ML estimates (not simulated directly).

[ML-r²SCAN+rVV10] NbBiF₁₀ (space group P1̄): VB1–VB2 splitting = 0.002 eV
[ML-r²SCAN+rVV10] Li6H6BBrO2 (space group P-1): VB1–VB2 splitting = 0.019 eV
[ML-r²SCAN+rVV10] K2CeZnTe4 (space group P2/m): VB1–VB2 splitting = 0.106 eV
[ML-r²SCAN+U] Sc2CrF8 (space group C2/m): VB1–VB2 splitting = 1.591 eV
[ML-r2SCAN meta-GGA] ordered Ba₀.₅SrCa₀.₅SiO₄ (space group P3̄m1): VB1–VB2 splitting = 0.003 eV
[ML-r²SCAN+rVV10] C₃H₁₄N₂O₁₁S₂U (space group P1̄): VB1–VB2 splitting = 0.012 eV
[ML-r²SCAN+rVV10] C₁₆H₃₀N₄O₂S₂ (space group P1̄): VB1–VB2 splitting = 0.070 eV
[ML-r2SCAN meta-GGA] MgY2O4 (space group Fd-3m): VB1–VB2 splitting = 0.000 eV